F3Mo3Ge2 [R32, #155] / ML-r²SCAN / bulk modulus 82 GPa
Ra2Al9ZnCoRh3 [Pm-3, #200] / ML-r²SCAN / bulk modulus 84 GPa
MnCrTeO6 [P2_12_12, #18] / ML-r2SCAN+U / bulk modulus 103 GPa
KZr2OTe2 [F-43m, #216] / ML-r2SCAN+rVV10 / bulk modulus 60 GPa
Ba2RhPt3Sb4 [P-4m2, #115] / ML-r²SCAN / bulk modulus 93 GPa
Co3GeN [R3, #146] / ML-r²SCAN / bulk modulus 197 GPa
K2HgSnSe4 [I-42m, #121] / ML-r2SCAN+rVV10 / bulk modulus 25.9 GPa
CH4Mo7S14·3NH3 [P3, #143] / ML-r2SCAN+rVV10 / bulk modulus 29.2 GPa